Estimates for ideal, clean interfaces

* PaAs₂(001) on top of lithium(110): ML-estimated r²SCAN+rVV10 interfacial work of separation 1.63 J/m²
* Ba₂BiSbO₆(112̄0) on top of tellurium(101̄0): ML-estimated r²SCAN+rVV10 interfacial work of separation 0.35 J/m²